Calculated results with some random noise added

Within approximate HSE, a complex of a vacancy on the O sublattice and a Sr dopant on a Hf site in hafnium oxide HfO2 (space group No. 29) is found to have a charge-state transition level (-1/-2) referenced to the VBM of 4.42 eV. A complex of H in an interstitial position and an As dopant on a Si site in alpha-quartz SiO2 (space group No. 154) was studied in approximate HSE, where its charge-state transition level (0/-2) referenced to the VBM equals 7.19 eV. A complex of an Y dopant on a Hf site and a Sc dopant on a Hf site in hafnium zirconium oxide HfZrO4 (space group No. 7) (an ordered alloy) was studied in approximate HSE (remark: the host may rearrange around Sc_Hf–Y_Hf(+1)), where its charge-state transition level (+1/0) under the CBM equals 4.92 eV. Within approximate HSE, a complex of a N dopant on an O site and a Ga dopant on an Al site in α-Al2O3 is found to have a binding energy (neutral pair from neutral constituents, isolated defects minus complex) of -0.38 eV. A complex of a N dopant on an O site and a Hf dopant on a Zr site in baddeleyite (ZrO2) was studied in approximate HSE (remark: Hf_Zr–N_O(+5) may not be converged), where its binding energy (Hf_Zr^0 + N_O^+5 → (Hf_Zr-N_O)^+5, isolated defects minus complex) equals -0.14 eV. Within approximate HSE, a complex of Mn in an interstitial position and B at a substitutional site in Si is found to have a binding energy (EF at the VBM, isolated defects minus complex) of 1.07 eV. Within approximate HSE, B on C's site next to a vacancy of C in 4H-SiC (space group P63mc) is found to have a binding energy (EF at the CBM, isolated defects minus complex) of -0.23 eV. Within approximate HSE, F diffusing interstitially in scandium oxide Sc2O3 (space group No. 206) (bixbyite, 1- charge state) is found to have an energy barrier for three-dimensional migration of 2.2 eV.